Estimated by a model fitted to DFT

* P63mc AlN(0001)A on P-3m1 SnS2(0001): ML-predicted r2SCAN+rVV10 work of separation W_sep 1.2 J m⁻²
* ScSb (100) grown on YMg (110): ML-predicted r2SCAN+rVV10 work of separation W_sep 1.63 J m⁻²
* CsCl (100) grown on Ba2ZnO3 (001): ML-predicted r2SCAN+rVV10 work of separation W_sep 0.56 J m⁻²
* cubic CuI (110) grown on SnF3 (100): ML-predicted r2SCAN+rVV10 work of separation W_sep 0.26 J m⁻²
* TlBr (110) grown on BaSiN2 (010): ML-predicted r2SCAN+rVV10 work of separation W_sep 0.54 J m⁻²
* YSi (001) grown on TiRu (110): ML-predicted r2SCAN+rVV10 work of separation W_sep 2.96 J m⁻²
* Ga4GeO8 (001) grown on cubic SrZrO3 (100): ML-predicted r2SCAN+rVV10 work of separation W_sep 1.73 J m⁻²
* ZrGe (001) grown on NbB (010): ML-predicted r2SCAN+rVV10 work of separation W_sep 3.78 J m⁻²